A fitted model's guesses for possibly hypothetical materials (not first-principles results)

crystal; theory; remark; work of separation W_sep [J/m2]
trigonal Te(10-10) on top of TiO2(112) [I41/amd]; ML-r2SCAN+rVV10; this method failed a lab check; 0.26